Estimates, from a fitted model

# ML-estimated band gap [eV]; ML-estimated Debye temperature [K]; ML-estimated thermal conductivity [W/(m K)]; ML-estimated bulk modulus [gigapascals]
Li₀.₉₆Cs₀.₀₄F | 12.4 620 6.3 62
Ni0.04AsPPd0.96 | 0.48 370 8 122
KLiMgSe2 | 3.5 260 1.8 28.7
RbInTe₂ | 1.9 140 0.9 17.4
cubic Cs₂NaLuI₆ [Fm3̄m, #225] | 4.2 110 0.46 13.7
RbC₈I₃N₄.₂O₁.₈ | 2.9 150 1.7 9.8
YbH₁₂ | 4.1 290 2.9 11.8
Zn₀.₈Mn₀.₂O | 3.1 400 11 133